{"formula": "amorphous 65.1TiO2-18.3Ta2O5-16.6SiO2 (mol%)", "xc": "an ML model of a learned potential", "ρ [g/cc]": 4.86}